Estimates, from a fitted model

For each compound: ML-estimated forbidden gap [electronvolts]; ML-estimated Young's modulus E [GPa]; ML-estimated formation enthalpy [eV/atom]
Zn5SO4: 2.90 107 -1.64
Na₃Ga₄B₃Se₁₂: 2.85 33.8 -0.71
RbZnInS3: 3.12 39.5 -1.10
Rb₂BaTe₂: 3.31 20.0 -1.51
CuIr₀.₉₄Pt₁.₀₆Se₄: 0.43 80 -0.34
Rb2DyTl3Te4: 1.27 28.6 -0.93
Te₀.₇₅Se₀.₂₅: 0.66 39.7 -0.04
Rb₀.₂Cs₀.₈CdCl₃: 4.96 33.3 -1.80
K₀.₈₆Na₀.₁₄Ag₂PS₄: 2.91 38.2 -0.59
Ag₂Ga₂Se₃S: 2.00 50 -0.54
Mg₂Ru₀.₃Ir₀.₇O₄: 1.03 177 -2.16
YPSe₃: 1.88 46.5 -1.14
SmSb₂IO₄ (space group P4/mmm): 1.99 87 -2.07
Sr₂PbS₄: 1.76 52 -1.48
In₀.₉Ge₀.₁Te: 0.69 40.5 -0.38
PrZnAs₀.₉₅P₀.₀₅O: 1.81 106 -1.95
FeN2: 1.28 396 0.14
EuCuOF: 1.92 89 -2.62
Be₀.₈Ni₀.₂F₂: 6.22 103 -3.28
Al₀.₁₁₅₂In₀.₀₀₄₈Ga₀.₃₈B₀.₅P (space group F4̄3m): 2.07 199 -0.43
InGe₆N₉: 2.87 222 -0.18
CuHgGaTe₃: 0.69 54 -0.28
Mg₃Ge(SbSe₄)₂: 1.38 48.2 -0.76
Rb2Pr2HfC4O14: 5.42 75 -2.54
TiV₂O₇: 2.35 95 -2.61
TlPb₂Cl₀.₆Br₄.₄: 3.32 21.6 -0.99
La₀.₄Al₀.₆ZnAsO: 1.54 110 -1.65
Ca2GeBr2N2: 3.48 67 -1.42
BiOsS₀.₀₃Te₀.₉₇: 0.08 162 -0.03
AlB₀.₉₆Sb₀.₀₄Se₃: 2.50 42.1 -0.65
Zn₀.₉₂Ca₀.₀₈SO₄: 6.53 84 -1.76
Rb₂V₂PbO₈: 2.44 51 -2.10